Estimated by a model fitted to DFT

{"compound": "cubic Ti2C(100) on tetragonal MoB(001)", "method": "ML-estimated r2SCAN+rVV10", "work of separation [J/m²]": 4.79}
{"compound": "R-3m Ba3P2O8(0001) on R-3c AlF3(0001)", "method": "ML-estimated r2SCAN+rVV10", "work of separation [J/m²]": 0.31}
{"compound": "Fm-3m Ni(111) on Pm-3m BaSnO3(110)", "method": "ML-estimated r2SCAN+rVV10", "remark": "this method failed a lab check: work of separation", "work of separation [J/m²]": 1.96}
{"compound": "P4/mmm TaRu(101) on Cmcm TiSi2(021)", "method": "ML-estimated r2SCAN+rVV10", "work of separation [J/m²]": 3.86}
{"compound": "cubic Nb(110) on cubic Ni(111)", "method": "ML-estimated r2SCAN+rVV10", "work of separation [J/m²]": 4.81}
{"compound": "hexagonal Ru(10-11) on trigonal La2O2Se(0001)", "method": "ML-estimated r2SCAN+rVV10", "remark": "this method failed a lab check: work of separation", "work of separation [J/m²]": 1.46}
{"compound": "cubic Cs2ZrCl6(111) on hexagonal BN(0001)", "method": "ML-estimated r2SCAN+rVV10", "work of separation [J/m²]": 0.27}
{"compound": "orthorhombic Ca2Al2O5(010) on orthorhombic YAlO3(001)", "method": "ML-estimated r2SCAN+rVV10", "work of separation [J/m²]": 3.04}
{"compound": "trigonal Sc2C(01-11) on tetragonal ThOS(001)", "method": "ML-estimated r2SCAN+rVV10", "remark": "this method failed a lab check: work of separation", "work of separation [J/m²]": 1.21}
{"compound": "hexagonal ZrTe(11-20) on cubic Ag(111)", "method": "ML-estimated r2SCAN+rVV10", "work of separation [J/m²]": 1.45}
{"compound": "tetragonal NbGa3(112) on monoclinic HfSe3(101)", "method": "ML-estimated r2SCAN+rVV10", "remark": "this method failed a lab check: work of separation", "work of separation [J/m²]": 1.09}
{"compound": "cubic Mo3Si(110) on orthorhombic SrZrO3(001)", "method": "ML-estimated r2SCAN+rVV10", "remark": "this method failed a lab check: work of separation", "work of separation [J/m²]": 2.07}